{"compound": "tetragonal YNb2Al4", "space_group": "I4/mmm, #139", "method": "ML-r2SCAN", "estimated bandgap [eV]": 0.00}